| compound | space group | theory | remark | result |
|---|---|---|---|---|
| crystalline NbTa on amorphous Al2O3 with 4.5 O/nm² between them | - | ML-r²SCAN | a learned potential made the glass; this method failed a lab check | eWF 4.06 eV |
| (210) MgPtP surface | #62 | ML-r²SCAN | - | specific surface energy 0.74 J/m² |